Estimated by a model fitted to DFT

Compound, Space group, System, Theory, Binding energy of the complex for (Be_C-Ga_C)[2-] from Be_C[-] + Ga_C[-] (positive means attraction) [eV]
4H-silicon carbide, P63mc, Be atom occupying a C lattice site next to a Ga atom occupying a C lattice site, ML-HSE06, 0.32